CdS/Ge₀.₅Si₀.₅ heterojunction, coherently strained to (110)-oriented In₀.₂₅Ga₀.₇₅As; ML-HSE06 + SOC (remark: this method failed a lab check); conduction band offset ΔEc (positive if lower in the first layer): 0.29 eV
bilayer ScCl3; ML-r2SCAN+rVV10 (remark: this method failed a lab check); interlayer separation energy: 0.162 J m-2
Sn(SeO3)2 (P21/c); ML-r2SCAN meta-GGA (remark: without LO-TO splitting); ω_max(Γ): 866 cm⁻¹
Sr₀.₇Ga₀.₃O₁.₁₅/Ge heterojunction; ML-r2SCAN with hybrid band edges (remark: a learned potential made the glass; this method failed a lab check); electron injection barrier: 1.80 eV
holmium oxybromide (P4/nmm); ML-GW (G₀W₀@r2SCAN) (remark: 4f levels left out); estimated band gap Eg: 6.73 eV
ordered InAs₀.₇₅P₀.₂₅ (P4̄3m), C replacing P (CP); ML-r2SCAN+rVV10 with HSE06 band edges (remark: further charges may be stable); ε(0/-) − Ev: 0.02 eV
SiO₂ with a BaAl metal gate; ML-r2SCAN meta-GGA (remark: a learned potential made the glass); unrelaxed interfacial separation energy per unit area: 2.21 J m-2
aluminum nitride (P4₂/mnm), neutral Al vacancy (VAl), at the Al-rich extreme; ML-r2SCAN meta-GGA; energy of formation: 9.63 eV